# Neural-network predictions for known or invented materials (not first-principles results)

tetragonal Ca3Mg20Sb13As12 (I4)
functional: ML-r²SCAN+rVV10
remark: without LO-TO splitting
maximum zone-center phonon frequency (no LO-TO splitting): 305 cm^-1

triclinic SrZr(AsO4)2 (P-1)
functional: ML-r2SCAN
remark: without LO-TO splitting
maximum zone-center phonon frequency (no LO-TO splitting): 934 cm^-1

tetragonal CuH4 (P4_2/mnm)
functional: ML-r²SCAN+U+rVV10
remark: without LO-TO splitting
maximum zone-center phonon frequency (no LO-TO splitting): 2751 cm^-1

triclinic zinc gallium sulfide (ZnGa2S4) (P1)
functional: ML-r2SCAN
remark: without LO-TO splitting
maximum zone-center phonon frequency (no LO-TO splitting): 379 cm^-1

triclinic bikitaite (LiAlSi2O6·H2O)
functional: ML-r2SCAN
remark: without LO-TO splitting
maximum zone-center phonon frequency (no LO-TO splitting): 3768 cm^-1

monoclinic Ti6C3O2 (C2/m)
functional: ML-r2SCAN
remark: without LO-TO splitting
maximum zone-center phonon frequency (no LO-TO splitting): 681 cm^-1

triclinic ReB6O12 (P-1)
functional: ML-r2SCAN
remark: without LO-TO splitting
maximum zone-center phonon frequency (no LO-TO splitting): 1542 cm^-1

monoclinic strontium magnesium tetrafluoride (SrMgF4) (P2_1/c)
functional: ML-r2SCAN
remark: without LO-TO splitting
maximum zone-center phonon frequency (no LO-TO splitting): 535 cm^-1

orthorhombic Gd6Y3Cu5Te6O36 (P2_12_12_1)
functional: ML-HSE06
remark: without LO-TO splitting
maximum zone-center phonon frequency (no LO-TO splitting): 784 cm^-1

Fe7Sb2Ir24Rh4 (P1)
functional: ML-r2SCAN
remark: without LO-TO splitting
maximum zone-center phonon frequency (no LO-TO splitting): 269 cm^-1

orthorhombic KSi3H8 (Cmcm)
functional: ML-r2SCAN
remark: without LO-TO splitting
maximum zone-center phonon frequency (no LO-TO splitting): 2197 cm^-1

trigonal CoAl2Ge2 (P-3m1)
functional: ML-r2SCAN
remark: without LO-TO splitting
maximum zone-center phonon frequency (no LO-TO splitting): 322 cm^-1

hexagonal WMo2N6 (P6_3/mmc)
functional: ML-r2SCAN
remark: without LO-TO splitting
maximum zone-center phonon frequency (no LO-TO splitting): 1055 cm^-1

orthorhombic Ga2SeO6 (Pnnm)
functional: ML-r2SCAN
remark: without LO-TO splitting
maximum zone-center phonon frequency (no LO-TO splitting): 814 cm^-1

hexagonal cobaltous iodide (CoI2) (P6_3mc)
functional: ML-r²SCAN+rVV10
remark: without LO-TO splitting
maximum zone-center phonon frequency (no LO-TO splitting): 187 cm^-1

monoclinic Cu2CdSnSe2S2 (C2)
functional: ML-r2SCAN
remark: without LO-TO splitting
maximum zone-center phonon frequency (no LO-TO splitting): 317 cm^-1

RbClO2 (Cm)
functional: ML-r2SCAN
remark: without LO-TO splitting
maximum zone-center phonon frequency (no LO-TO splitting): 886 cm^-1

orthorhombic ThTc2O6 (Pnma)
functional: ML-r2SCAN
remark: without LO-TO splitting
maximum zone-center phonon frequency (no LO-TO splitting): 752 cm^-1

monoclinic ordered Mg0.5Zn0.5Al2O4 (Cm)
functional: ML-r²SCAN+U
remark: without LO-TO splitting
maximum zone-center phonon frequency (no LO-TO splitting): 803 cm^-1

RbIn3Cr2O8(OH)6 (R-3m)
functional: ML-r2SCAN
remark: without LO-TO splitting
maximum zone-center phonon frequency (no LO-TO splitting): 3629 cm^-1

Fe12SiO3F23 (Pmmm)
functional: ML-r2SCAN
remark: without LO-TO splitting
maximum zone-center phonon frequency (no LO-TO splitting): 753 cm^-1

trigonal Cs2NaRhCl6 (P-3m1)
functional: ML-r²SCAN+rVV10
remark: without LO-TO splitting
maximum zone-center phonon frequency (no LO-TO splitting): 324 cm^-1

Nd2ZnIrO6 (P21/c)
functional: ML-r2SCAN
remark: without LO-TO splitting
maximum zone-center phonon frequency (no LO-TO splitting): 653 cm^-1

trigonal Mg3Al14O24 (P-3m1)
functional: ML-r2SCAN
remark: without LO-TO splitting
maximum zone-center phonon frequency (no LO-TO splitting): 899 cm^-1

monoclinic CaZn(PoO3)2 (C2/c)
functional: ML-r²SCAN+rVV10
remark: without LO-TO splitting
maximum zone-center phonon frequency (no LO-TO splitting): 679 cm^-1

monoclinic BaSiBO4F (Cc)
functional: ML-r2SCAN
remark: without LO-TO splitting
maximum zone-center phonon frequency (no LO-TO splitting): 1206 cm^-1

orthorhombic K3CdSeBr7 (Imm2)
functional: ML-r²SCAN+rVV10
remark: without LO-TO splitting
maximum zone-center phonon frequency (no LO-TO splitting): 232 cm^-1

rhombohedral BiZnO3 (R3)
functional: ML-r2SCAN
remark: without LO-TO splitting
maximum zone-center phonon frequency (no LO-TO splitting): 571 cm^-1

trigonal Cs10Rb6Zn3As12 (P-3)
functional: ML-r²SCAN+rVV10
remark: without LO-TO splitting
maximum zone-center phonon frequency (no LO-TO splitting): 294 cm^-1

tetragonal Gd4W4SiO20 (I4_1/a)
functional: ML-r2SCAN
remark: without LO-TO splitting
maximum zone-center phonon frequency (no LO-TO splitting): 982 cm^-1

monoclinic Y2MnMgO6 (C2/c)
functional: ML-r²SCAN+U
remark: without LO-TO splitting
maximum zone-center phonon frequency (no LO-TO splitting): 700 cm^-1

orthorhombic Be3AlPTe3 (Pmn2_1)
functional: ML-HSEsol
remark: without LO-TO splitting
maximum zone-center phonon frequency (no LO-TO splitting): 574 cm^-1